According to ML-r2SCAN, intermetallic Y₃CuGa₃Sn₂ (No. 189) has a cohesive energy of 4.1 eV/atom.

According to ML-r2SCAN, HfTi2Al3Ga4Re2 (Cmmm) has a cohesive energy of 4.9 eV/atom.

According to ML-r2SCAN, silver molybdenum oxide (Ag₂MoO₄) (No. 60) has a cohesive energy of 4.5 eV/atom.

According to ML-r2SCAN+rVV10, Ba4TlSn7PtAu5 (C2/c) has a cohesive energy of 4.0 eV/atom.

According to ML-r2SCAN+rVV10, Cs6Ba2Al6Pd5 (P-4m2) has a cohesive energy of 3.2 eV/atom.

According to ML-r2SCAN, iron indium oxide (Fe₃InO₂) (No. 59) has a cohesive energy of 4.4 eV/atom.

According to ML-r2SCAN, Sn₄Cu₂V₈Nb₇Ta₃ (No. 42) has a cohesive energy of 5.4 eV/atom.

According to ML-r2SCAN, V₂AgAsO₈ (No. 164) has a cohesive energy of 5.0 eV/atom.